A fitted model's guesses for known or invented materials:

ML-r2SCAN run on RbLiTiF6 (P21/c) finished: predicted band gap = 5.46 eV
ML-r2SCAN+rVV10 with HSE06 band edges run on Hg2GeO4 (Fddd), H in an interstitial position (remark: further charges may be stable) finished: transition level above valence band (+1/0) = 2.29 eV